Values estimated by a neural network (not simulated directly):

* RbI [Fm-3m], (100) surface: ML-r2SCAN+rVV10 ionization energy 5.88 eV
* MnFe8Rh3 [Pmmm], (100) surface: ML-r2SCAN meta-GGA surface formation energy 2.32 J m⁻²
* 1L-PtTe2/CuZn(110): ML-r2SCAN+rVV10 with HSE06 band edges (remark: this method failed a lab check) n-SBH 0.75 eV
* Er2TiV2Pd3Ru3 [#123]: ML-r2SCAN meta-GGA electron-phonon resistivity at 300 K 34.6 μΩ·cm
* As in the W matrix (T = 500 K): ML-r2SCAN meta-GGA grain boundary segregation free energy -1.89 eV
* β-Al0.25Ga1.75O3/β-Bi1.25Ga0.75O3 on β-Al1.25In0.5Ga0.25O3(−201): an ML model of a dielectric-dependent hybrid+SOC (remark: this method failed a lab check) VBO (β-Al0.25Ga1.75O3 − β-Bi1.25Ga0.75O3) -1.15 eV
* PbTiO3/KTa0.25Nb0.75O3 on LaScO3(001): an ML model of a dielectric-dependent hybrid+SOC (remark: this method failed a lab check) VBO (PbTiO3 − KTa0.25Nb0.75O3) 0.88 eV
* Sr3Tc2O7 [#139]: ML-r2SCAN meta-GGA E_form -2.56 eV atom⁻¹
* Sn3O [R32], (10-17) surface: ML-DFT-LDA work function 4.31 eV
* a-Al2O3 with a crystalline Nb3HfC4 metal gate, with 2 O/nm² at the interface: ML-r2SCAN meta-GGA (remark: a learned potential made the glass; this method failed a lab check) Φm,eff 5.01 eV
* Li2Cd3SnP4 [#121]: ML-HSE06 hybrid DFT estimated VBM–CBM gap 1.19 eV
* amorphous Ta57Bi33Ti10 oxide: ML-r2SCAN meta-GGA (remark: a learned potential made the glass) static relative permittivity εr 24.0